formula & method & remark & result \\
\hline
Zn (0001) contact to 1L-WSi2N4 & ML-r²SCAN+rVV10 & - & Wad (unrelaxed) 0.4 J m-2 \\
film of crystalline Sc3Zr on ZrO2 & ML-r²SCAN & a learned potential made the glass; this method failed a lab check & gate electrode EWF 3.5 eV \\